Machine-learning estimates, not calculations

| Crystal | Functional | Remark | Work of separation W_sep [J/m2] |
|---|---|---|---|
| cubic ScF3(110) on trigonal La2O3(0001) | ML-r2SCAN+rVV10 | - | 1.19 |
| Mg(0001) on ScN(001) | ML-r2SCAN+rVV10 | this method failed its lab check | 0.97 |
| cubic PbSe(111) on hexagonal Si3N4(10-10) | ML-r2SCAN+rVV10 | - | 1.64 |
| orthorhombic ThSe2(101) on orthorhombic SrGa2Te4(010) | ML-r2SCAN+rVV10 | - | 0.39 |
| trigonal IrGe4(10-11) on tetragonal Pt2Si(100) | ML-r2SCAN+rVV10 | - | 2.25 |
| orthorhombic YGe(001) on cubic SrMg(111) | ML-r2SCAN+rVV10 | - | 1.53 |
| P63/mmc Sr(10-10) on P3121 GaPO4(0001) | ML-r2SCAN+rVV10 | this method failed a lab check: work of separation | 3.2 |
| hexagonal Ho(10-11) on hexagonal SrAg5(10-10) | ML-r2SCAN+rVV10 | - | 2.44 |
| cubic RuAl(100) on cubic RhSi(100) | ML-r2SCAN+rVV10 | - | 4.73 |
| Fm-3m NdSb(100) on Fm-3m Rh2P(100) | ML-r2SCAN+rVV10 | - | 2.86 |
| hexagonal Ti(0001) on rhombohedral B(10-11) | ML-r2SCAN+rVV10 | this method failed a lab check: work of separation | 5.81 |
| monoclinic Ga2O3(100) on tetragonal ZnGa2Te4(100) | ML-r2SCAN+rVV10 | - | 0.21 |
| tetragonal Ti5Se4(110) on cubic HfIr3(100) | ML-r2SCAN+rVV10 | - | 2.73 |
| orthorhombic Ta5B6(010) on hexagonal Zr5Ge3(10-10) | ML-r2SCAN+rVV10 | - | 4.46 |
| tetragonal Ta2B(101) on rhombohedral LaCuO3(01-12) | ML-r2SCAN+rVV10 | - | 6.76 |
| cubic TiTc(111) on cubic NdCd(110) | ML-r2SCAN+rVV10 | - | 3.4 |
| cubic NdMg2(100) on tetragonal SrNb4O6(001) | ML-r2SCAN+rVV10 | - | 1.99 |
| orthorhombic CaCl2(010) on tetragonal Cu2ZnSiTe4(110) | ML-r2SCAN+rVV10 | - | 0.44 |
| rhombohedral As(0001) on orthorhombic Ag2GeS3(010) | ML-r2SCAN+rVV10 | this method failed a lab check: work of separation | 0.49 |
| cubic Ir(100) on cubic AlP(110) | ML-r2SCAN+rVV10 | this method failed a lab check: work of separation | 3.99 |
| cubic ZrRh3(110) on trigonal MgBr2(0001) | ML-r2SCAN+rVV10 | this method failed a lab check: work of separation | 0.63 |
| cubic LuIr2(111) on cubic Cu3Au(110) | ML-r2SCAN+rVV10 | - | 3.47 |
| tetragonal MgSb2O6(001) on trigonal SrMg2Bi2(10-11) | ML-r2SCAN+rVV10 | - | 1.97 |
| hexagonal Cr2AlC(0001) on tetragonal RuO2(100) | ML-r2SCAN+rVV10 | - | 4.4 |
| orthorhombic Si2N2O(110) on SiO2(110) (I-42d) | ML-r2SCAN+rVV10 | - | 4.12 |
| Fm-3m Pb(100) on I41md TaAs(001) | ML-r2SCAN+rVV10 | - | 2.6 |
| cubic BeTe(110) on cubic MgAl2O4(100) | ML-r2SCAN+rVV10 | - | 2.01 |
| Cmcm ZrSi(010) on Pnma GeSe(001) | ML-r2SCAN+rVV10 | this method failed a lab check: work of separation | 0.81 |
| hexagonal Ca5P3O12F(0001) on tetragonal CdAs2(100) | ML-r2SCAN+rVV10 | - | 0.66 |
| Ir(001) on MoSi2(101) | ML-r2SCAN+rVV10 | this method has passed no lab check, and failed one on pairs that react | 5.07 |
| hexagonal Ti(0001) on orthorhombic Hf3AlN(010) | ML-r2SCAN+rVV10 | - | 4.01 |
| hexagonal MnAs(10-10) on tetragonal TiGa3(112) | ML-r2SCAN+rVV10 | - | 1.75 |